crystal  space group  theory  electron work function [eV]
orthorhombic GaLa2Pd(100) surface  No. 59  ML-r²SCAN  3.0